Neural-network predictions for known or invented materials (not simulated directly).

crystal & symmetry & method & surface energy [J/m²] \\
\hline
(001)-oriented Cd$_{12}$Hg$_{4}$Te$_{4}$Se$_{9}$S$_{3}$ surface & No. 121 & ML-r²SCAN & 0.31 \\